This document contains no calculations or measurements, only machine-learned estimates of what each named method would give. Some random noise has been added.

Using ML-HSE06, we find that the defect-defect binding energy for Ge (Fd-3m) containing substitutional Ba and a single Na interstitial as nearest neighbours (remark: all defects neutral) is 2.09 eV.
We report the ML-r2SCAN+rVV10 interfacial work of separation for the W(110)/N-ended ε-TaN-type TaN(11-21) boundary decorated with 6.4e14 Cl atoms per square centimetre (remark: this method has passed no lab check, and failed one on pairs that react) as about 0.3 J/m².
[ML-HSE06] The defect binding energy (pair and separate parts all uncharged, positive means bound) for Cl occupying one Si site with interstitial O as its nearest neighbour in silicon is 1.69 eV.
For one Zn atom in place of a host Ge atom in the first coordination shell of a single Fe interstitial in Ge, the pair dissociation energy (energy needed to split the neutral pair into isolated neutral defects) at the ML-HSE06 level of theory is 1.5 eV.
With ML-r2SCAN, the bulk-to-interface transfer energy (dopant energy at the best interface site minus that in the semiconductor) for Zr5Pb3 on Si(001) with Au at an interstitial site at the interface (remark: an idealized interface) is -3.1 eV.
For an interface between amorphous Hf0.5Zr0.5O1.45N0.36 and Si(001) containing N at a site normally held by Si (remark: an idealized interface; a learned potential made the glass), the interface segregation energy (referenced to the dopant inside the semiconductor, negative if the best interface site attracts it) expected from ML-r2SCAN is -1.7 eV.
In the case of B on the Si sublattice placed at the Cu-on-SiGe(110) interface (remark: an idealized interface), the solute segregation energy (energy with the dopant at its preferred interface site less that with it in the semiconductor) from ML-r2SCAN is -0.4 eV.
The ML-HSE06 value of the binding energy (cost of moving the two defects far apart, all species neutral) for a defect pair in bulk hexagonal BN with the N monovacancy next to an interstitial vanadium atom is 3.3 eV.
The ML-HSE06 result for the pair stabilization energy (energy saved by combining two neutral defects into a neutral complex) of monolayer MoTe2 with Cd on the Te sublattice sitting right next to a single H adatom is 1.4 eV.
The neutral-state binding energy that ML-HSE06 assigns to substitutional N on the Si site and one Cu atom in an interstitial position side by side in silicon is 1.29 eV.
As for the In(101)-on-β-gallia-type Al2O3(100) interface carrying O impurities at 7.7e14 cm⁻² (remark: not checked against measurements), the relaxed interfacial work of separation with ML-r2SCAN comes out at 0.38 J/m².
Modelling one Au atom in an interstitial position at the plane of contact between NbGe2 and Si(110) (remark: an idealized interface) with ML-r2SCAN, one finds that the interface segregation energy (referenced to the dopant inside the semiconductor, negative if the best interface site attracts it) is about -2.88 eV.
The separation energy per unit area (after relaxation, impurity kept on the side that minimizes the energy) obtained with ML-r2SCAN+rVV10 for rock salt-type HfC(001) coated with W(110), with O at 1/4 monolayer coverage at the boundary (remark: this method has passed no lab check, and failed one on pairs that react) is 2.1 J/m2.
